Estimates for ideal, clean interfaces

Fd-3m LaNi2(110) on Pnma SrH2(100) by estimated r²SCAN+rVV10 (remark: this method failed a lab check: work of separation) -> work of separation 1.55 J/m²
orthorhombic InSbS3(001) on tetragonal InPS4(100) by estimated r²SCAN+rVV10 -> work of separation 0.19 J/m²
P63/mcm Sc5Si3(10-10) on P21/c Ba2Bi2O5(100) by estimated r²SCAN+rVV10 (remark: this method failed a lab check: work of separation) -> work of separation 2.31 J/m²
trigonal Ta2N(10-10) on HfO2(100) (Pca21) by estimated r²SCAN+rVV10 (remark: this method failed a lab check: work of separation) -> work of separation 3.26 J/m²
Fm-3m Ir(110) on P6/mmm TaB2(0001) by estimated r²SCAN+rVV10 -> work of separation 6.56 J/m²
P213 RhSi(100) on R-3m Bi(01-12) by estimated r²SCAN+rVV10 -> work of separation 1.46 J/m²
tetragonal Ag2BaGeS4(001) on orthorhombic CaSO4(010) by estimated r²SCAN+rVV10 -> work of separation 0.56 J/m²
hexagonal TaSi2(0001) on monoclinic Bi2Se3O10(100) by estimated r²SCAN+rVV10 (remark: this method failed a lab check: work of separation) -> work of separation 2.36 J/m²
cubic PrH2(111) on monoclinic MgMoO4(110) by estimated r²SCAN+rVV10 (remark: this method failed a lab check: work of separation) -> work of separation 1.01 J/m²
Pm-3m ScPd3(110) on Im-3m Li(100) by estimated r²SCAN+rVV10 -> work of separation 2.78 J/m²
P63/mmc MoTe2(0001) on Cmcm TlI(001) by estimated r²SCAN+rVV10 -> work of separation 0.3 J/m²
polar orthorhombic hafnia-type HfO2(110)–Sc(0001) interface by estimated r²SCAN+rVV10 (remark: this method failed a lab check: a work of adhesion's change between two substrates) -> work of separation 2.32 J/m²